Surrogate-model predictions

According to ML-predicted HSE06, Hf on Al's site next to Se on O's site in α-Al2O3 (R-3c) (remark: shallow levels aren't counted) has a ε(+2/+1) − E_V of 1.44 eV. At the ML-HSE06 level, the 1NN complex of an interstitial C atom with a single F interstitial in monoclinic HfO2 shows a binding energy (positive if they attract) (Fermi level at mid-gap) of 1.55 eV. According to ML-predicted HSE06, In on Mo's site next to Y on Mo's site in 2H-MoS2 (P63/mmc) has a binding energy of the pair in charge state -4 of -1.37 eV.